Surrogate-model predictions for known or invented materials

ML-r²SCAN run on Ru(In) alloy at 450 K finished: segregation free energy at grain boundaries (ΔF_seg) = -0.75 eV
ML-r²SCAN run on monoclinic Ba5In4 (space group #12) finished: bulk modulus B = 20.3 GPa
ML-r²SCAN+rVV10 run on fcc Ag(100)/trigonal BaMg2As2(10-11) stack (remark: this method failed a lab check) finished: W_sep = 1.01 J/m^2
ML-r²SCAN run on tetragonal La2YIn (space group #139) finished: heat of formation = -0.34 eV atom⁻¹
ML-HSE run on NbTcO4 (space group I41md), (100) surface, from the bulk band edges finished: ionisation energy = 6.09 eV
ML-r²SCAN+rVV10 run on non-crystalline Si0.82Ca0.18OxNy (N/(N+O) = 0.25) (remark: a learned potential made the glass) finished: E-modulus = 97 GPa
ML-r²SCAN run on tetragonal Zr2TiCN (space group #129) finished: modulus of rigidity = 131 GPa
ML-r²SCAN+rVV10 with HSE06 band edges run on K-terminated KMgF3(001) covered by Ir(111) finished: n-SBH = 6.16 eV